compound, method, mean plasma frequency [eV]
Zr2InN MAX phase, "ML-r2SCAN, from the Fermi surface", 3.8